Typical value at room temperature, ML-estimated rigidity of Ni7Ge3C2: 61 GPa